Values estimated by a neural network (not first-principles results):

We ran ML-r²SCAN+rVV10 with HSE06 band edges on a film of Cu(111) on SiO2(001) (α-cristobalite type) and found that its Schottky barrier to the conduction band is 3.45 eV.